formula & symmetry & system & functional & remark & result \\
\hline
Ta₂Zr₅B₄N₄ & Fmmm, no. 69 & (011) slab & ML-r2SCAN & - & vacuum work function 3.46 eV \\
non-crystalline hafnium tellurium silicon oxide (Te/(Hf+Te+Si) = 0.23, Si/(Hf+Te+Si) = 0.14) & - & - & ML-r2SCAN+rVV10 & a learned potential made the glass & formation energy E_f -2.99 eV per atom \\
SrMg6In4 & P-6m2 & Mg and In on each other's sites, charge: 0 & ML-r2SCAN & - & ΔE for site exchange of a nearby atom pair 0.57 eV \\
amorphous Si43Al38Th19 oxide & - & - & ML-r2SCAN & a learned potential made the glass & energy of formation -3.09 eV per atom \\
KAt & Fm3̄m, no. 225 & - & ML-r2SCAN+rVV10 & - & average electron effective mass 0.269 m₀ \\
junction between In₀.₃₁₂₅Ga₀.₆₈₇₅As₀.₂₅Sb₀.₇₅ and In₀.₈₇₅Ga₀.₁₂₅As₀.₆₂₅P₀.₃₇₅ on a (001) InAs substrate & - & - & ML-HSE06+SOC & this method failed a lab check & ΔE_v (first layer relative to the second layer) 0.57 eV \\
Hf2SnGeO8 & I-42m & Sn migration by the vacancy mechanism, charge: 3, path: the easiest & ML-HSE06 on a learned potential's paths & - & diffusion barrier 2.46 eV \\
amorphous Si79Mg16P5 oxide & - & - & ML-r2SCAN & a learned potential made the glass & static dielectric constant ε_0 4.58 \\
cubic K₃AuO(110)/hexagonal MoSe₂(0001) & - & - & ML-r2SCAN+rVV10 with HSE06 band edges & - & ΔE_v (film relative to the substrate) 0.62 eV \\
cubic Pd(100) on top of cubic Na₂Te(111) & - & - & ML-r2SCAN+rVV10 with HSE06 band edges & this method failed a lab check & Schottky barrier to the conduction band 0.42 eV \\
amorphous Si47Al35B11Sn7 oxide & - & - & ML-r2SCAN+rVV10 & a learned potential made the glass & material density 2.74 g/cm^3 \\
titanium protactinium oxide TiPa₂O₇ & C2/m, no. 12 & - & ML-r2SCAN+U & - & ε_∞ 5.67 \\
junction between ZnSeTe (12.5% Te) and CdMgS (68.75% Cd) on a (001) InP substrate & - & - & ML-HSE06+SOC & this method failed a lab check & ΔE_c (second layer relative to the first layer) -0.29 eV \\
non-crystalline tin germanium oxide (Ge/(Sn+Ge) = 0.37) & - & - & ML-r2SCAN & a learned potential made the glass & static dielectric constant ε_0 12.3 \\
SrSi₂S₅ & I4̄2d, no. 122 & (110) slab, from the bulk band edges & ML-r2SCAN+rVV10 & - & valence band maximum below the vacuum level 6.66 eV \\
ordered Ba₀.₇₅Sr₀.₂₅O & Cmmm, no. 65 & point defect Li_Sr & ML-r2SCAN with HSE06 band edges & further charges may be stable & transition level ε(0/-1) measured from the VBM 0.45 eV \\